According to ML-DFT (r2SCAN), amorphous Al45La33Y16Si6 oxide (remark: a learned potential made the glass) has a static dielectric constant of 15.4.

At the ML-DFT (r2SCAN) level, a-Ti–B–Ba–Si–O (20.5 at.% Ti, 8.8 at.% B, 5.5 at.% Ba, 1.8 at.% Si and 63.4 at.% O) (remark: a learned potential made the glass) shows a static dielectric constant of 16.6.

According to ML-DFT (r2SCAN), amorphous Ta62Ge31Bi7 oxide (remark: a learned potential made the glass) has a static dielectric constant of 14.4.

At the ML-DFT (r2SCAN) level, a-P–La–O (23.3 at.% P, 7.4 at.% La and 69.3 at.% O) (remark: a learned potential made the glass) shows a static dielectric constant of 7.8.

According to ML-DFT (r2SCAN), a-Si–Zr–Li–O (22.1 at.% Si, 8.3 at.% Zr, 5.8 at.% Li and 63.8 at.% O) (remark: a learned potential made the glass) has a static dielectric constant of 7.29.

According to ML-DFT (r2SCAN), amorphous Si77B21Ti2 oxide (remark: a learned potential made the glass) has a static dielectric constant of 3.69.

At the ML-DFT (r2SCAN) level, a-Al–Hf–Si–O (27.7 at.% Al, 6.5 at.% Hf, 3.8 at.% Si and 62 at.% O) (remark: a learned potential made the glass) shows a static dielectric constant of 9.7.

At the ML-DFT (r2SCAN) level, amorphous Co25N29H46 at 2.405 g/cm³ (remark: a learned potential made the glass) shows a static dielectric constant of 10.5.

According to ML-DFT (r2SCAN), a-SnGaInSe (atomic ratio Sn:Ga:In:Se = 22:18:9:51) (remark: a learned potential made the glass) has a static dielectric constant of 24.2.

At the ML-DFT (r2SCAN) level, a-NiSiNH (atomic ratio Ni:Si:N:H = 16:43:25:16, mass density 2.093 g cm⁻³) (remark: a learned potential made the glass) shows a static dielectric constant of 10.2.

According to ML-DFT (r2SCAN), a-Ta–Hf–Sc–O (24.9 at.% Ta, 2.4 at.% Hf, 2.4 at.% Sc and 70.4 at.% O) (remark: a learned potential made the glass) has a static dielectric constant of 18.7.

At the ML-DFT (r2SCAN) level, a-Al–Si–Ti–B–O (15.9 at.% Al, 8.1 at.% Si, 7 at.% Ti, 5.9 at.% B and 63 at.% O) (remark: a learned potential made the glass) shows a static dielectric constant of 7.8.

According to ML-DFT (r2SCAN), a-KSbS (atomic ratio K:Sb:S = 43:30:27) (remark: a learned potential made the glass) has a static dielectric constant of 16.1.

According to ML-DFT (r2SCAN), a-InGeAsSe (atomic ratio In:Ge:As:Se = 48:15:15:22) (remark: a learned potential made the glass) has a static dielectric constant of 25.4.

At the ML-DFT (r2SCAN) level, amorphous As22Ge19Te40Se19 (remark: a learned potential made the glass) shows a static dielectric constant of 17.5.

At the ML-DFT (r2SCAN) level, a-SiSeS (atomic ratio Si:Se:S = 25:67:8) (remark: a learned potential made the glass) shows a static dielectric constant of 5.81.

At the ML-DFT (r2SCAN) level, a-Sn–Mg–Si–O (23.8 at.% Sn, 6.4 at.% Mg, 5.3 at.% Si and 64.5 at.% O) (remark: a learned potential made the glass) shows a static dielectric constant of 12.5.

At the ML-DFT (r2SCAN) level, a-Hf–B–O (21.7 at.% Hf, 13.9 at.% B and 64.3 at.% O) (remark: a learned potential made the glass) shows a static dielectric constant of 12.9.

At the ML-DFT (r2SCAN) level, a-AsP (atomic ratio As:P = 26:74) (remark: a learned potential made the glass) shows a static dielectric constant of 11.2.

At the ML-DFT (r2SCAN) level, a-GaAsTeSe (atomic ratio Ga:As:Te:Se = 13:17:20:50) (remark: a learned potential made the glass) shows a static dielectric constant of 16.8.

According to ML-DFT (r2SCAN), a-MgGeH (atomic ratio Mg:Ge:H = 26:59:15, mass density 2.366 g cm⁻³) (remark: a learned potential made the glass) has a static dielectric constant of 18.8.

According to ML-DFT (r2SCAN), amorphous Hf44Al31Ti25 oxide (remark: a learned potential made the glass) has a static dielectric constant of 17.7.

At the ML-DFT (r2SCAN) level, a-SnAsTeSe (atomic ratio Sn:As:Te:Se = 15:6:9:70) (remark: a learned potential made the glass) shows a static dielectric constant of 12.8.

At the ML-DFT (r2SCAN) level, a-In19.8Zn15.5Ga7.8O56.9 (remark: a learned potential made the glass) shows a static dielectric constant of 14.4.

According to ML-DFT (r2SCAN), a-W–Hf–Si–O (13.5 at.% W, 8.4 at.% Hf, 6.9 at.% Si and 71.2 at.% O) (remark: a learned potential made the glass) has a static dielectric constant of 8.9.

At the ML-DFT (r2SCAN) level, a-Zr–Ti–W–O (21 at.% Zr, 8.4 at.% Ti, 2.9 at.% W and 67.6 at.% O) (remark: a learned potential made the glass) shows a static dielectric constant of 23.6.

According to ML-DFT (r2SCAN), a-Te–Ba–O (25.4 at.% Te, 11.9 at.% Ba and 62.7 at.% O) (remark: a learned potential made the glass) has a static dielectric constant of 15.4.

At the ML-DFT (r2SCAN) level, amorphous In78Ga18Sn4 oxide (remark: a learned potential made the glass) shows a static dielectric constant of 15.4.

At the ML-DFT (r2SCAN) level, amorphous Ti36Ta33Ga22Hf9 oxide (remark: a learned potential made the glass) shows a static dielectric constant of 19.2.

At the ML-DFT (r2SCAN) level, amorphous Zr53N21Mo17H9 at 2.429 g/cm³ (remark: a learned potential made the glass) shows a static dielectric constant of 17.4.

At the ML-DFT (r2SCAN) level, a-Si–La–Al–O (15.8 at.% Si, 14 at.% La, 7 at.% Al and 63.2 at.% O) (remark: a learned potential made the glass) shows a static dielectric constant of 12.2.

At the ML-DFT (r2SCAN) level, a-HfGeSbS (atomic ratio Hf:Ge:Sb:S = 39:22:6:33) (remark: a learned potential made the glass) shows a static dielectric constant of 20.1.